Estimates, from a fitted model

Columns: ML-estimated enthalpy of formation ΔH_f [eV/atom]; ML-estimated highest phonon frequency [cm⁻¹]; ML-estimated atomic volume [Å³]
Zn2Ge: -0.04 188 18.0
Fe2 H4 O5 Rb2: -1.42 2666 12.7
Cl6 Pt2 S1: -0.47 491 25
As1 Cu1: -0.02 233 16.4
Pd8 Ti1: -0.30 222 14.7
Br1 Pd1: -0.36 239 23
F5 Sb1 (P63/mmc): -2.26 752 15.2
IrAg: 0.28 188 15.4
O6 Sn1 Tl8: -0.84 469 21
Fe1 O1 Ti3: -1.28 513 13.0
Fe3 Ge1 Ti2 (P63/mmc): -0.48 367 13.2
CsAgSe (Pnma): -0.84 178 34
CoGe3N5: -0.18 897 11.7
Ag2MoS4 (Fd-3m): -0.35 485 23
Mo1 O4: -1.35 1087 15.4
TlAg2S2: -0.19 282 22